# Machine-learning estimates for real and hypothetical materials (not simulated directly)

1. cubic SrO(100) deposited on monoclinic NiPS₃(001): ML-r2SCAN+rVV10 interface dipole (ID) -0.79 eV
2. tetragonal ZnCN₂(110) deposited on orthorhombic GeS(100): ML-r2SCAN+rVV10 interface dipole (ID) 0.50 eV
3. trigonal HfSe₂(0001) deposited on tetragonal Ba₂CaWO₆(001), fit 2: ML-r2SCAN+rVV10 interface dipole (ID) 0.97 eV
4. orthorhombic Cu₂CdSiS₄(010) deposited on rhombohedral AlF₃(01-12): ML-r2SCAN+rVV10 interface dipole (ID) -0.63 eV
5. orthorhombic Ca₃Ti₂O₇(100) deposited on rhombohedral Ga₂O₃(0001): ML-r2SCAN+rVV10 interface dipole (ID) -2.30 eV
6. Pnma CaSnO3(010) on Fm-3m MgO(100): ML-r2SCAN+rVV10 interface dipole (ID) 0.97 eV
7. P43212 SiO2(001) on Fm-3m CaS(100): ML-r2SCAN+rVV10 interface dipole (ID) 2.68 eV
8. F-43m ZnS(111)A on F-43m CdS(110): ML-r2SCAN+rVV10 interface dipole (ID) -0.24 eV
9. orthorhombic BiF₃(100) deposited on hexagonal CdS(0001)A: ML-r2SCAN+rVV10 interface dipole (ID) 0.20 eV
10. cubic Ag(111) deposited on rhombohedral CaPtF₆(11-20), fit 2: ML-r2SCAN+rVV10 interface dipole (ID) -1.51 eV
11. orthorhombic YAlO₃(100) deposited on orthorhombic Na₂PtO₂(001): ML-r2SCAN+rVV10 interface dipole (ID) 1.76 eV
12. cubic MgSe₂(100) deposited on hexagonal ZnO(10-10): ML-r2SCAN+rVV10 interface dipole (ID) 0.27 eV
13. P4/mmm NbIr(110) on Fd-3m Si(100): ML-r2SCAN+rVV10 interface dipole (ID) -0.20 eV
14. cubic LiF(100) deposited on monoclinic Ba₂TiO₄(001): ML-r2SCAN+rVV10 interface dipole (ID) 0.64 eV
15. cubic Bi₁₂GeO₂₀(110) deposited on trigonal Si₃N₄(10-10): ML-r2SCAN+rVV10 interface dipole (ID) -1.47 eV
16. cubic Gd₂Ti₂O₇(100) deposited on tetragonal ZnSnSb₂(110): ML-r2SCAN+rVV10 interface dipole (ID) -0.69 eV
17. Fm-3m BaTe(100) on R-3 La4Ti3O12(0001): ML-r2SCAN+rVV10 interface dipole (ID) 0.99 eV
18. cubic CdSe(110) deposited on tetragonal Pb₂ZrTiO₆(110) [perovskite (100)]: ML-r2SCAN+rVV10 interface dipole (ID) 0.99 eV
19. orthorhombic LaGaO₃(100) deposited on monoclinic ZnV₂O₆(001): ML-r2SCAN+rVV10 interface dipole (ID) -0.21 eV
20. P-3m1 La2O3(01-11) on I41/a CaMoO4(001): ML-r2SCAN+rVV10 interface dipole (ID) -0.97 eV
21. P-4m2 AlGaAs2(100) [zincblende (110)] on P21/m V2O5(001): ML-r2SCAN+rVV10 interface dipole (ID) -2.17 eV
22. tetragonal MnAl(101) deposited on trigonal CaCd₂Sb₂(0001): ML-r2SCAN+rVV10 interface dipole (ID) 0.87 eV
23. tetragonal MnGa(110) deposited on cubic CaTe(100): ML-r2SCAN+rVV10 interface dipole (ID) 1.01 eV
24. cubic GeTe(100) deposited on cubic Ca₄Al₆O₁₃(100): ML-r2SCAN+rVV10 interface dipole (ID) 1.57 eV